Approximate values: calculated results with some random noise added.

The approximate r2SCAN+rVV10 with HSE06 band edges prediction for the barrier height for holes going from the film to the substrate of the rhombohedral B6P(10-11)/B1 MgO(100) interface is about -1.0 eV.
At the approximate DFT (r2SCAN) level, the (−/2−) CTL above the VBM for Mg on B's site next to a vacancy of B in h-BN (P63/mmc) (remark: Mg_B–v_B(-1) has rearranged away from the named sites; Mg_B–v_B(-2) may not be converged; Mg_B–v_B can rearrange into a lower defect) is about 2.36 eV.
The approximate hybrid DFT (HSE06) value of the complex binding energy (isolated defects minus complex) for neutral pair from neutral constituents for F on O's site next to F on O's site in HfZrO4 (Pc, an ordered alloy) is -0.03 eV.
The entry for the B-B pair (B_C–B_C) in 3C-SiC records the approximate hybrid DFT (HSE06) (+/0) CTL below the CBM as 2.1 eV.
Entry for Cu hopping between interstitial positions in Ga2O3 (C2/m, β-phase, charge state +1): approximate DFT (r2SCAN) migration energy along [0 1 0] = about 0.2 eV.
Turning to Fe on Ga's site next to Li on Ga's site in beta-Ga2O3 (C2/m), the approximate PBE0 complex binding energy (isolated defects minus complex) for (Fe_Ga–Li_Ga)^{2-} from Fe_Ga^{0} + Li_Ga^{2-} amounts to -0.23 eV.
Note that the approximate hybrid DFT (HSE06) (0/−) CTL below the CBM for C on S's site in 2H-WS2 (P63/mmc) is about 0.3 eV.
The change in electron barrier height (ΔΦ_B,n) that approximate r2SCAN (VASP, relaxed) assigns to Sb for Si in the film (site 12, with 5 Ti, 1 Ge and 1 Si as neighbours) at a contact of amorphous Ti0.33(Si,Ge)0.67 on Si0.5Ge0.5, sample 1 is about 0.07 eV.
Note on the Si0.75Ge0.25/Si(001) heterointerface (remark: the alloy is an ordered stand-in): barrier height for holes going from Si0.75Ge0.25 to Si with approximate hybrid DFT (HSE06) is 0.11 eV.
The approximate DFT (r2SCAN) upper bound on the 3D migration barrier for Ni hopping between interstitial positions in GaN (charge state +2, unpaired electrons: 2) is 1.4 eV.
